# Values estimated by a neural network for known or invented materials (not calculations)

[ML-r2SCAN] Sc4GeSiO2 [I-4m2]: reflectance (450 nm) = 42.1 %
[ML-r2SCAN+rVV10 shifted to the HSE06 gap] monoclinic AcAgTeS [Pc, No. 7]: birefringence at 589 nm = 0.172